{"compound": "PdTe2S5", "space_group": "#15", "method": "ML-r2SCAN+rVV10", "electron band mass [m_0]": 0.85}
{"compound": "NaPbInF6", "space_group": "P312", "method": "ML-r2SCAN meta-GGA", "electron band mass [m_0]": 0.79}
{"compound": "ZnFe2(TeO4)2", "space_group": "C2/c", "method": "ML-r2SCAN+U", "electron band mass [m_0]": 7.6}
{"compound": "(Be6H12N10)Cl2", "space_group": "P-1", "method": "ML-r2SCAN+rVV10", "electron band mass [m_0]": 0.73}
{"compound": "KY3Cl10", "space_group": "#225", "method": "ML-r2SCAN meta-GGA", "electron band mass [m_0]": 2.22}
{"compound": "Ca2Mg3Se6", "space_group": "#10", "method": "ML-r2SCAN meta-GGA", "electron band mass [m_0]": 0.59}
{"compound": "LiSc(SO4)2", "space_group": "#12", "method": "ML-r2SCAN meta-GGA", "electron band mass [m_0]": 2.60}
{"compound": "Ba3(VO)2(AsO4)4", "space_group": "#2", "method": "ML-r2SCAN meta-GGA", "electron band mass [m_0]": 15.7}
{"compound": "SbNbO4", "space_group": "#109", "method": "ML-r2SCAN meta-GGA", "electron band mass [m_0]": 1.38}
{"compound": "NaYbPoO4", "space_group": "#9", "method": "ML-r2SCAN meta-GGA", "electron band mass [m_0]": 42}
{"compound": "Si2Ag4Se4SO", "space_group": "#36", "method": "ML-r2SCAN+rVV10", "electron band mass [m_0]": 0.232}
{"compound": "FrKPb2As2", "space_group": "#156", "method": "ML-r2SCAN+rVV10", "electron band mass [m_0]": 0.28}